Task: estimate the ML-r²SCAN+rVV10 with HSE06 band edges result for Cd(0001) on top of X1 oxyorthosilicate-type La₂SiO₅(1̄01).
Answer: electron barrier 2.65 eV

Q: What does ML-r2SCAN meta-GGA give for CaScAu2Ga2 [P-3m1]?
A: The estimated band gap is 0.00 eV.

Q: What does ML-HSEsol give for BeRaSi₈N₁₂ [P2₁/c, monoclinic]?
A: The estimated band gap is 5.45 eV.

Task: estimate the ML-r²SCAN+rVV10 result for P42/n Nb3Si(110) on F-43m CuI(110) (remark: this method failed a lab check).
Answer: work of separation 1.97 J/m²

Q: What does ML-r2SCAN meta-GGA give for AlMo₁₂Si₂₃ [P1, triclinic]?
A: The shear modulus is 165 GPa.

Q: What does ML-r²SCAN+rVV10 with HSE06 band edges give for a hexagonal MoN(112̄0) contact to trigonal La₂O₂Se(011̄1) (remark: this method failed a lab check)?
A: The electron barrier is 1.09 eV.

Q: What does ML-r²SCAN+rVV10 give for a cubic ScS(100)/orthorhombic TaVO₅(100) stack (remark: this method failed a lab check)?
A: The work of separation is 1.21 J/m².

Task: estimate the ML-HSE06 hybrid DFT result for AgBiS2 [I41/amd].
Answer: estimated band gap 0.50 eV